Machine-learning estimates, not calculations

GeO2 (space group P3121), interstitial Bi atoms carrying total charge +1, α-quartz by surrogate r2SCAN => migration energy 0.79 eV